Surrogate-model predictions for known or invented materials:

monolayer α-In2Se3 (octahedral In down) on Al(110)
functional: ML-r2SCAN+rVV10
unrelaxed separation energy per unit area: 1.70 J/m^2

NaLiTaCu3Se2S3 in Pc
functional: ML-r2SCAN+rVV10
shear modulus μ: 15.2 GPa

FrCs3Si4Te6Se2 in P31
functional: ML-DFT (r2SCAN)
me*: 0.91 mₑ

Ba32MnGeS2O33 in P4/nmm, (0 0 1) face, from the bulk band edges
functional: ML-r2SCAN+U
VBM depth below vacuum: 2.39 eV

loellingite iron diarsenide, arsenic-site phosphorus (P_As)
functional: ML-r2SCAN with HSE06 band edges
remark: further charges may be stable
acceptor level (0/-) above Ev: 1.00 eV

Cd(NH3)2F2 in P-1
functional: ML-r2SCAN+rVV10
estimated band-gap energy: 4.20 eV

AgVCO6 in Cc, at 300 K
functional: ML-DFT (r2SCAN)
isotopically pure lattice thermal conductivity: 1.74 W/mK

a-S-Si-Ge-Te-Ga (36 at.% Si, 11 at.% Ge, 8 at.% Te and 4 at.% Ga, balance S)
functional: ML-r2SCAN+D3
remark: a learned potential made the glass
per-atom formation energy: -0.30 eV/atom

a-Se-As-Al (14 at.% As and 5 at.% Al, balance Se)
functional: an ML model of a learned potential
ρ_mass: 4.10 g/cm3

Sc5Ir4Si10 in P4/mbm
functional: ML-DFT-PBEsol
resistivity ρ at 300 K: 83 μΩ·cm

RuB2 on Ge(001)
functional: ML-r2SCAN with HSE06 band edges
remark: this method failed a lab check
n-type Schottky barrier: 0.58 eV

NdTbGaAlO6 in P-1
functional: ML-hybrid DFT (HSE06)
high-frequency dielectric constant: 3.95